{"formula": "a-SiO2-Ta2O5-TiO2 (molar ratio 85.7:9.9:4.4)", "xc": "ML-HSE06", "remark": "a learned potential made the glass", "estimated band gap (tail states included) [eV]": 5.3}
{"formula": "a-La0.56Si0.29Sr0.1Y0.05O1.26N0.22", "xc": "ML-HSE06", "remark": "a learned potential made the glass", "estimated band gap (tail states included) [eV]": 4.2}
{"formula": "a-Se37Te28As23Si12", "xc": "ML-r²SCAN+D3", "remark": "a learned potential made the glass", "estimated E_gap (excl. tail states) [eV]": 1.5}
{"formula": "a-As34Se31Al18Te17", "xc": "ML-r²SCAN+D3", "remark": "a learned potential made the glass", "estimated E_gap (excl. tail states) [eV]": 1.5}